At the ML-DFT-r2SCAN level, the (101) surface of magnesium zirconium nitride Mg4ZrN5 (C2/m) shows an E_vac − E_F of 4.34 eV. At the ML-DFT-r2SCAN level, the (110) surface of zirconium magnesium selenide ZrMgSe (Cmcm) shows an E_vac − E_F of 3.52 eV. According to ML-DFT-r2SCAN, the TaVFe2Co2Pt2(101) surface (Pm) has an E_vac − E_F of 4.40 eV. At the ML-r2SCAN+rVV10 level, the (110) surface of niobium platinum indium silicide Nb4Pt4In3Si (P-43m) shows an E_vac − E_F of 4.32 eV.